Surrogate-model predictions

crystal, symmetry, case, method, "pairing energy (neutral defects, energy cost of separating the pair) [eV]"
monoclinic HfO2, P21/c, Ag on Hf's site next to interstitial K, estimated hybrid DFT (HSE06), 5.69